In0.5Ga0.5As0.4375P0.5625/GaAs on InP(001)
functional: ML-HSE06+SOC
remark: this method failed a lab check
VBO (In$_{0.5}$Ga$_{0.5}$As$_{0.4375}$P$_{0.5625}$ relative to GaAs): -0.30 eV

Si0.375Ge0.625/Si0.34375Ge0.65625 on ZnS0.4Te0.6(110)
functional: ML-HSE06+SOC
remark: this method failed a lab check
VBO (Si$_{0.375}$Ge$_{0.625}$ relative to Si$_{0.34375}$Ge$_{0.65625}$): -0.02 eV

ZnCdSe (Zn content 25%)/In$_{0.0625}$Al$_{0.6875}$Ga$_{0.25}$As$_{0.5625}$Sb$_{0.4375}$ heterostructure (substrate: InP(001))
functional: ML-HSE06+SOC
remark: this method failed a lab check
VBO (Zn$_{0.25}$Cd$_{0.75}$Se relative to In$_{0.0625}$Al$_{0.6875}$Ga$_{0.25}$As$_{0.5625}$Sb$_{0.4375}$): -0.94 eV

AlPSb (Sb content 87.5%)/In$_{0.9375}$Al$_{0.0625}$As$_{0.75}$Sb$_{0.25}$ heterostructure (substrate: InAs(110))
functional: ML-HSE06+SOC
remark: this method failed a lab check
VBO (AlP$_{0.125}$Sb$_{0.875}$ relative to In$_{0.9375}$Al$_{0.0625}$As$_{0.75}$Sb$_{0.25}$): -0.14 eV

SiGe (Ge content 25%)/SiGe (Ge content 43.75%) heterostructure (substrate: Ge(001))
functional: ML-HSE06+SOC
remark: this method failed a lab check
VBO (Si$_{0.75}$Ge$_{0.25}$ relative to Si$_{0.5625}$Ge$_{0.4375}$): -0.09 eV

Si0.75Ge0.25/Si on Si0.59375Ge0.40625(001)
functional: ML-HSE06+SOC
remark: this method failed a lab check
VBO (Si$_{0.75}$Ge$_{0.25}$ relative to Si): 0.12 eV

In$_{0.5625}$Al$_{0.4375}$As$_{0.875}$Sb$_{0.125}$/AlAs heterostructure (substrate: In$_{0.5}$Al$_{0.5}$As(001))
functional: ML-HSE06+SOC
remark: this method failed a lab check
VBO (In$_{0.5625}$Al$_{0.4375}$As$_{0.875}$Sb$_{0.125}$ relative to AlAs): 0.40 eV

GaAsSb (Sb content 87.5%)/HgZnS (Hg content 68.75%) heterostructure (substrate: GaAs$_{0.3125}$Sb$_{0.6875}$(110))
functional: ML-HSE06+SOC
remark: this method failed a lab check
VBO (GaAs$_{0.125}$Sb$_{0.875}$ relative to Hg$_{0.6875}$Zn$_{0.3125}$S): 1.27 eV

GaAs/In$_{0.25}$Al$_{0.75}$P$_{0.8125}$Sb$_{0.1875}$ heterostructure (substrate: GaAs(110))
functional: ML-HSE06+SOC
remark: this method failed a lab check
VBO (GaAs relative to In$_{0.25}$Al$_{0.75}$P$_{0.8125}$Sb$_{0.1875}$): 0.34 eV

In$_{0.75}$Al$_{0.25}$P$_{0.9375}$Sb$_{0.0625}$/AlPSb (Sb content 68.75%) heterostructure (substrate: InP(110))
functional: ML-HSE06+SOC
remark: this method failed a lab check
VBO (In$_{0.75}$Al$_{0.25}$P$_{0.9375}$Sb$_{0.0625}$ relative to AlP$_{0.3125}$Sb$_{0.6875}$): -0.49 eV

CdMgS (Cd content 75%)/In$_{0.5}$Al$_{0.0625}$Ga$_{0.4375}$Sb heterostructure (substrate: AlAs$_{0.1875}$P$_{0.8125}$(001))
functional: ML-HSE06+SOC
remark: this method failed a lab check
VBO (Cd$_{0.75}$Mg$_{0.25}$S relative to In$_{0.5}$Al$_{0.0625}$Ga$_{0.4375}$Sb): -2.49 eV

InGaAs (In content 68.75%)/InGaAs (In content 56.25%) heterostructure (substrate: InP(001))
functional: ML-HSE06+SOC
remark: this method failed a lab check
VBO (In$_{0.6875}$Ga$_{0.3125}$As relative to In$_{0.5625}$Ga$_{0.4375}$As): 0.04 eV

InAs0.75P0.25/In0.3125Al0.5625Ga0.125As on InP(001)
functional: ML-HSE06+SOC
remark: this method failed a lab check
VBO (InAs$_{0.75}$P$_{0.25}$ relative to In$_{0.3125}$Al$_{0.5625}$Ga$_{0.125}$As): 0.24 eV

GaN/In$_{0.1875}$Al$_{0.5625}$Ga$_{0.25}$N heterostructure (substrate: AlN(10−10))
functional: ML-HSE06+SOC
remark: this method failed a lab check
VBO (GaN relative to In$_{0.1875}$Al$_{0.5625}$Ga$_{0.25}$N): 0.17 eV

Zn$_{0.75}$Cd$_{0.25}$S$_{0.0625}$Te$_{0.9375}$/GaSb heterostructure (substrate: Al$_{0.875}$Ga$_{0.125}$Sb(001))
functional: ML-HSE06+SOC
remark: this method failed a lab check
VBO (Zn$_{0.75}$Cd$_{0.25}$S$_{0.0625}$Te$_{0.9375}$ relative to GaSb): -0.76 eV

AlGaAs (Al content 75%)/GaAs heterostructure (substrate: Al$_{0.9375}$Ga$_{0.0625}$As(001))
functional: ML-HSE06+SOC
remark: this method failed a lab check
VBO (Al$_{0.75}$Ga$_{0.25}$As relative to GaAs): -0.45 eV

AlAs/In$_{0.25}$Al$_{0.5625}$Ga$_{0.1875}$As$_{0.75}$P$_{0.25}$ heterostructure (substrate: GaAs(001))
functional: ML-HSE06+SOC
remark: this method failed a lab check
VBO (AlAs relative to In$_{0.25}$Al$_{0.5625}$Ga$_{0.1875}$As$_{0.75}$P$_{0.25}$): -0.21 eV

CdMgS (Cd content 31.25%)/SiGe (Ge content 62.5%) heterostructure (substrate: Ge(110))
functional: ML-HSE06+SOC
remark: this method failed a lab check
VBO (Cd$_{0.3125}$Mg$_{0.6875}$S relative to Si$_{0.375}$Ge$_{0.625}$): -2.33 eV

InAsP (P content 81.25%)/MgSSe (Se content 68.75%) heterostructure (substrate: GaAs(001))
functional: ML-HSE06+SOC
remark: this method failed a lab check
VBO (InAs$_{0.1875}$P$_{0.8125}$ relative to MgS$_{0.3125}$Se$_{0.6875}$): 1.68 eV

GaAsP (P content 6.25%)/AlGaAs (Al content 43.75%) heterostructure (substrate: GaAs(110))
functional: ML-HSE06+SOC
remark: this method failed a lab check
VBO (GaAs$_{0.9375}$P$_{0.0625}$ relative to Al$_{0.4375}$Ga$_{0.5625}$As): 0.23 eV

SiGe (Ge content 18.75%)/SiGe (Ge content 15.625%) heterostructure (substrate: Si$_{0.5}$Ge$_{0.5}$(001))
functional: ML-HSE06+SOC
remark: this method failed a lab check
VBO (Si$_{0.8125}$Ge$_{0.1875}$ relative to Si$_{0.84375}$Ge$_{0.15625}$): 0.02 eV

InAsP (P content 87.5%)/InAs heterostructure (substrate: GaSb(001))
functional: ML-HSE06+SOC
remark: this method failed a lab check
VBO (InAs$_{0.125}$P$_{0.875}$ relative to InAs): -0.19 eV

AlGaAs (Al content 37.5%)/In$_{0.25}$Ga$_{0.75}$As$_{0.375}$P$_{0.625}$ heterostructure (substrate: InP(001))
functional: ML-HSE06+SOC
remark: this method failed a lab check
VBO (Al$_{0.375}$Ga$_{0.625}$As relative to In$_{0.25}$Ga$_{0.75}$As$_{0.375}$P$_{0.625}$): 0.00 eV

MgSSe (Se content 6.25%)/Hg$_{0.1875}$Zn$_{0.8125}$S$_{0.6875}$Se$_{0.125}$Te$_{0.1875}$ heterostructure (substrate: Ge(001))
functional: ML-HSE06+SOC
remark: this method failed a lab check
VBO (MgS$_{0.9375}$Se$_{0.0625}$ relative to Hg$_{0.1875}$Zn$_{0.8125}$S$_{0.6875}$Se$_{0.125}$Te$_{0.1875}$): -1.61 eV

InGaAs (In content 18.75%)/InAs heterostructure (substrate: GaAs$_{0.9375}$P$_{0.0625}$(001))
functional: ML-HSE06+SOC
remark: this method failed a lab check
VBO (In$_{0.1875}$Ga$_{0.8125}$As relative to InAs): -0.27 eV

AlSb/InAlAs (In content 75%) heterostructure (substrate: GaSb(001))
functional: ML-HSE06+SOC
remark: this method failed a lab check
VBO (AlSb relative to In$_{0.75}$Al$_{0.25}$As): 0.25 eV

In$_{0.3125}$Ga$_{0.6875}$As$_{0.375}$P$_{0.625}$/In$_{0.5}$Al$_{0.0625}$Ga$_{0.4375}$As$_{0.3125}$P$_{0.6875}$ heterostructure (substrate: GaAs(001))
functional: ML-HSE06+SOC
remark: this method failed a lab check
VBO (In$_{0.3125}$Ga$_{0.6875}$As$_{0.375}$P$_{0.625}$ relative to In$_{0.5}$Al$_{0.0625}$Ga$_{0.4375}$As$_{0.3125}$P$_{0.6875}$): 0.03 eV

InAsP (P content 81.25%)/GaAsSb (Sb content 50%) heterostructure (substrate: InP(001))
functional: ML-HSE06+SOC
remark: this method failed a lab check
VBO (InAs$_{0.1875}$P$_{0.8125}$ relative to GaAs$_{0.5}$Sb$_{0.5}$): -0.69 eV

InAlSb (In content 75%)/In$_{0.875}$Ga$_{0.125}$As$_{0.8125}$Sb$_{0.1875}$ heterostructure (substrate: InP(001))
functional: ML-HSE06+SOC
remark: this method failed a lab check
VBO (In$_{0.75}$Al$_{0.25}$Sb relative to In$_{0.875}$Ga$_{0.125}$As$_{0.8125}$Sb$_{0.1875}$): 0.65 eV

InGaP (In content 68.75%)/In$_{0.125}$Al$_{0.375}$Ga$_{0.5}$As$_{0.75}$Sb$_{0.25}$ heterostructure (substrate: GaAs$_{0.875}$Sb$_{0.125}$(110))
functional: ML-HSE06+SOC
remark: this method failed a lab check
VBO (In$_{0.6875}$Ga$_{0.3125}$P relative to In$_{0.125}$Al$_{0.375}$Ga$_{0.5}$As$_{0.75}$Sb$_{0.25}$): -0.64 eV

AlAs/ZnSe heterostructure (substrate: AlP$_{0.75}$Sb$_{0.25}$(001))
functional: ML-HSE06+SOC
remark: this method failed a lab check
VBO (AlAs relative to ZnSe): 0.45 eV

InAlAs (In content 75%)/CdMgSe (Cd content 6.25%) heterostructure (substrate: In$_{0.5}$Al$_{0.5}$As(001))
functional: ML-HSE06+SOC
remark: this method failed a lab check
VBO (In$_{0.75}$Al$_{0.25}$As relative to Cd$_{0.0625}$Mg$_{0.9375}$Se): 1.70 eV